Estimates for ideal, clean interfaces

At the ML-r2SCAN+rVV10 level, cubic ScPt3(110) grown on cubic Cu3NbSe4(110) (remark: this method failed a lab check: work of separation) shows an ideal work of separation (W_sep) of 2.2 J m-2.